Calculated results with some random noise added

monoclinic HfO2, one Ti atom in place of a host Hf atom directly beside a single Si atom replacing Hf | approximate HSE06 | +1/0 level, VBM-referenced: 0.95 eV
beta-Si3N4, Si on N's site next to a vacancy of N | approximate HSE06 | transition level above valence band (+2/+1): 1.62 eV
alpha-GaN, 1NN complex of a single Al atom replacing Ga with a single P atom replacing N | approximate HSE06 | E(+1/0) − E_VBM: -0.06 eV
β-Ga2O3, substitutional N on the O sublattice | approximate HSE06 | transition level above valence band (+1/0): 1.29 eV